Estimates, from a fitted model

Columns: ML-estimated band gap [eV]; ML-estimated Young's modulus [GPa]; ML-estimated bulk modulus B [GPa]; ML-estimated volume per atom [Å³]
Na₂Ge₀.₇₄Sn₁.₂₆Cd₃S₈ = 2.63, 34.9, 29.7, 25.0
Nb₁.₃₂Ru₀.₆₈O₃ = 0.91, 206, 199, 11.69
Mg₅Na₆S₇Se = 3.72, 55, 40.2, 21.5
TlH2C2Br2N (space group P-1) = 3.09, 14.2, 11.9, 19.31
Cu₁.₈₅Zn₀.₁₅O = 2.21, 47.9, 112, 12.94
CCa₂I₂N₂ = 4.47, 32.7, 32.0, 24.9
Ba₂CaO₈P₂ = 7.11, 103, 82, 13.90
Ba3Zn0.98Ni0.02Sb2O9 = 3.71, 121, 116, 14.22
Sr₁.₂Ba₁.₈TaAs₃O (space group #62) = 1.14, 59, 42.6, 28.7
RbKZrS3 = 2.48, 36.7, 25.3, 28.7
BiS₀.₇₅O₀.₂₅Br (space group #62) = 1.85, 38.6, 29.7, 25.4
Tl0.75Na1.25Se = 1.79, 28.5, 22.7, 27.0
AlLi₃Nb₉O₂₆Tl = 3.43, 148, 123, 12.08
RbEuTe₀.₀₅S₁.₉₅ = 1.81, 49.4, 39.5, 28.6
Cs₂I₆Tc = 1.40, 15.3, 11.7, 41.8
Se₆SiTl = 1.69, 25.4, 20.1, 27.3
Ga₈S₃.₀₄Te₁₁.₉₆ (space group #15) = 1.23, 44.1, 29.9, 29.1
Bi4GeS7 = 0.95, 54, 41.8, 24.6
Zn0.93Cu0.07O = 3.02, 118, 139, 11.82
Cs₂MgS₈Sn₃ = 2.61, 31.3, 22.6, 29.1
Ti₀.₆Sn₀.₄O₂ = 3.30, 284, 206, 11.00
Zn0.93S0.95Ga0.07P0.05 = 3.21, 88, 76, 19.83
BrCdO₂Sb = 2.99, 52, 45.2, 19.10
TiN0.02O1.98 = 3.14, 256, 208, 10.76